Estimates, from a fitted model

For each compound: ML-estimated E_g [eV]; ML-estimated Young's modulus [GPa]
CsYbCdS3 (Cmcm, orthorhombic) is 2.70 43.3
KTbSe2 is 3.02 60
Ba2As2CuO9 is 2.82 63
NdCuTeS is 1.33 83
NaNbLa2O6 is 3.98 129
Sm0.9Y0.1CrS3 is 1.12 119
CsNdS1.9Se0.1 is 3.42 62
Li2Ga2GeSe6 is 2.61 45.7
Ba0.64Cs0.36Fe2Se3 is 0.45 35.4
NbGaS4 is 1.95 50
MgBi2Se4 is 0.59 53
Sb0.95Ga1.05Se0.3 is 0.72 74
Mg0.8Ti1.2N2 is 1.89 333
CaCl6Fe2MnO27 is 2.74 43.6
LiLaO2 (R-3m, rhombohedral) is 5.34 124
OFe0.75Hg0.25C4N4 is 4.31 22.1
Zn12Si13.6Ge3.4B8O58 is 5.87 151
BaMgGeSe4 is 2.48 41.4
BaTePdO6 is 2.07 103
KMg(FeO2)3 is 2.09 117
sodium barium orthovanadate is 3.71 71
Rb3Nb2GaS11 is 2.07 28.5
SmCdCr2GaSe7 is 1.15 67
La0.87Y0.13H3 is 2.04 103